Surrogate-model predictions

Formula & Space group & System & Method & Remark & Result \\
\hline
θ-Al2O3 & - & Be on Al's site next to Mg on Al's site & ML-HSE06 & shallow levels aren't counted & transition level above valence band (0/-1) 1.01 eV \\
tetragonal SrTiO3 & I4/mcm & Ag at a site normally held by Sr in the first coordination shell of the Li interstitial & ML-estimated HSE06 & shallow levels aren't counted & +1/0 charge-state transition energy above the VBM 0.64 eV \\
β-Si3N4 & - & nearest-neighbour configuration of Nb substituting for Si and Ti on the Si sublattice & ML-predicted HSE06 & shallow levels aren't counted & transition level above valence band (-2/-3) 5.63 eV \\
HfZrO4 & Pc & Ga_Hf-O_i complex, an ordered alloy & surrogate HSE06 & shallow levels aren't counted & transition level for -1/-3 relative to the VBM 2.46 eV \\
wurtzite GaN & - & Zn at a site normally held by Ga immediately neighbouring interstitial Cl & surrogate HSE06 & shallow levels aren't counted & thermodynamic +1/0 level above the valence band 0.02 eV \\
wurtzite AlN & - & N vacancy beside a Cl atom occupying a N site & estimated HSE06 & shallow levels aren't counted & thermodynamic +3/+2 level above the valence band 2.91 eV \\
rhombohedral LaAlO3 & R-3c & complex of Sn on the La site and interstitial La & surrogate HSE06 & shallow levels aren't counted & ε(+2/+1) − E_V 4.4 eV \\
zircon, ZrSiO4 & - & one N atom in place of a host O atom in the first coordination shell of Zn substituting for Si & ML-estimated HSE06 & shallow levels aren't counted & thermodynamic +4/+3 level above the valence band 0.99 eV \\